compound	space group	theory	remark	estimated V(∂E_g^dir/∂V) [eV]
LuCuS2	Pnma	ML-r2SCAN	-	0.89
CoHoS₃	Pnma	ML-r2SCAN+U	4f levels left out	0.76
Ca₄TeSe₃	R3̄m	ML-r2SCAN+rVV10	-	1.90
C8H6Se6Pb	P-1	ML-r2SCAN+rVV10	-	0.53
TbKSe₂	R3̄m	ML-r2SCAN+rVV10	4f levels left out	1.58
Ca6Ti6Cr2Cu3Se12O33	P-1	ML-r2SCAN	-	-0.01
NbLa₂O₅	I4/m	ML-r2SCAN	-	0.45
MgSr₃Rb₄H₈F₄	P2₁/c	ML-r2SCAN	-	-1.41
BaNaV3GeO12	Pc	ML-r2SCAN	-	-0.47
BiYBaO₄	P2₁2₁2₁	ML-r2SCAN	-	0.69
MnZnY₂O₆	P2₁/c	ML-r2SCAN+U	-	-3.89
Sn₂Ni₂SrO₇	I4/mmm	ML-r2SCAN+U	-	-9.06
WAg₅Y₄O₃F₁₇	R3	ML-r2SCAN	-	1.98
Cu₃Mn₃HoGdO₆	P222₁	ML-r2SCAN	4f levels left out	-0.43
Co₁₅Zn₈YS₃₂	R3̄m	ML-r2SCAN	-	0.16
TaLiTe₃O₁₂	P1	ML-r2SCAN+U	-	-5.28
Ag₃O₈Si₂	P2₁/c	ML-r2SCAN	-	-0.44
Sn₃MgCa₂O₆	C2/m	ML-r2SCAN+rVV10	-	3.63
Ag₉Dy₆RbK₂Te₁₅	P1̄	ML-r2SCAN+rVV10	4f levels left out	2.22
InSc₃Te₆	R3	ML-r2SCAN	-	0.52
NbSnLaO₆	P312	ML-r2SCAN	-	-1.38
C18H12ClCu2P4Pt2	P21/c	ML-r2SCAN+rVV10	-	0.04
Sc3CI5	P-1	ML-r2SCAN+U	-	1.22
K2Hg3Sn2S8	P-1	ML-r2SCAN+rVV10	-	0.51
GaNiSm₃S₇	P6₃	ML-r2SCAN	4f levels left out	1.34
K₃FeC₆As₆	P2₁/c	ML-r2SCAN	-	0.56
TaAlSr₂S₆	R3̄m	ML-r2SCAN	-	2.09
C₁₃H₁₂MgN₃S₂	P1̄	ML-r2SCAN+rVV10	-	0.39
AlNaSe₂	P4̄m2	ML-r2SCAN+rVV10	-	-3.55
TiAlScMgO₆	R3	ML-r2SCAN	-	-2.05
C₂H₇O₈VSr	P2₁/c	ML-r2SCAN+rVV10	-	0.41
V₂HgCu₂O₈	P2₁/c	ML-r2SCAN	-	0.97